# Predictions of a model fitted to DFT (not first-principles results)

When a (11-20)-oriented Cu5 Se1 Te4 surface [P3m1] is calculated with ML-RPBE, the adsorption energy of H by RPBE is 0.04 eV.
We ran ML-r2SCAN+rVV10 on Ta–Sb–S glass (25 at.% Ta, 19 at.% Sb and 56 at.% S) (remark: a learned potential made the glass) and found that its formation energy is -0.67 eV/atom.
When KEr6CI12 [R-3] (at 300 K) is calculated with ML-r2SCAN+rVV10, the isotopically pure lattice thermal conductivity is 0.52 W/(m K).
When Tb3GaTe2 [C2/m] is calculated with ML-r2SCAN+rVV10, the plasma frequency is 2.15 eV.
When I4/mmm Th2N2Te(103) on P6222 NbSi2(10-10) is calculated with ML-r2SCAN+rVV10 (remark: this method failed a lab check), the work of separation is 1.96 J/m².
When tetragonal ThOS(001) on top of hexagonal MoTe2(0001) is calculated with ML-r2SCAN+rVV10 with HSE06 band edges, the valence offset (film less substrate) is -1.49 eV.
We ran ML-HSE06+SOC on Al0.4375Ga0.5625As/In0.5Al0.5P on GaAs(001) (remark: this method failed a lab check) and found that its hole barrier from the first layer into the second is 0.53 eV.
We ran ML-r2SCAN+rVV10 on tungsten germanium oxide glass (Ge/(W+Ge) = 0.42) (remark: a learned potential made the glass) and found that its formation energy is -2.02 eV/atom.
When the interface of Ge with Si0.125Ge0.875, (001) orientation, at the in-plane lattice constant of Si0.5625Ge0.4375 is calculated with ML-HSE06+SOC (remark: this method failed a lab check), the hole barrier from the first layer into the second is 0.13 eV.
When FeNiAu2OF9 [P21/c] is calculated with ML-r2SCAN+U (remark: without LO-TO splitting), the highest zone-center phonon is 732 cm⁻¹.
We ran ML-r2SCAN+rVV10 with HSE06 band edges on 1L PbI2 on a Rh(111) electrode (remark: this method failed a lab check) and found that its electron barrier is 0.19 eV.
We ran ML-r2SCAN+rVV10 on CuAs7PS7Cl [P21/c] (remark: without LO-TO splitting) and found that its highest zone-center phonon is 470 cm⁻¹.
We ran ML-r2SCAN+rVV10 on a (010)-oriented Ba1 Cu2 Pr2 surface [Cmmm] and found that its work function is 2.44 eV.
We ran ML-r2SCAN+rVV10 on amorphous Lu35Ca33Hf32 oxide (remark: a learned potential made the glass) and found that its density is 7.38 g/cm³.
We ran ML-r2SCAN+D3 on Ge–Sb–Te–I glass (8 at.% Ge, 7 at.% Sb, 32 at.% Te and 53 at.% I) (remark: a learned potential made the glass) and found that its formation energy is -0.13 eV/atom.
We ran ML-r2SCAN+rVV10 with HSE06 band edges on Na on Sr's site in SrO [Fm-3m] (remark: further charges may be stable) and found that its transition level above valence band (0/-1) is 0.80 eV.
When Ge–Se–S glass (15 at.% Ge, 79 at.% Se and 6 at.% S) is calculated with an ML model of a learned potential, the density is 3.88 g/cm³.
We ran ML-r2SCAN+rVV10 with HSE06 band edges on orthorhombic Ag3AsS4(110) with a cubic BaMoO3(100) overlayer (remark: this method failed a lab check) and found that its electron barrier is 0.33 eV.
We ran ML-DFT-r2SCAN on a (010)-oriented Al3 P1 Te3 surface [Pmn2_1] and found that its surface energy is 0.38 J/m².
We ran ML-r2SCAN with HSE06 band edges on N vacancy in CdZrN2 [Pna21] (remark: further charges may be stable) and found that its transition level above valence band (0/-1) is 2.64 eV.
When rhombohedral BiFeO3(11-20) with an orthorhombic HfSi(110) overlayer is calculated with ML-r2SCAN+rVV10 with HSE06 band edges (remark: this method failed a lab check), the electron barrier is 0.99 eV.
When C on O's site in Sr2GaTaO6 [I4/m] is calculated with ML-DFT-HSE06 (remark: further charges may be stable), the transition level above valence band (0/-1) is 2.76 eV.
When LaGaIn6 [P4/mmm] is calculated with ML-DFT-r2SCAN, the shear modulus is 12.9 GPa.
We ran ML-DFT-r2SCAN on Ag5 Ba12 Ga3 Pd3 Rh6 Zn1 [I4/mmm] and found that its bulk modulus is 35.6 GPa.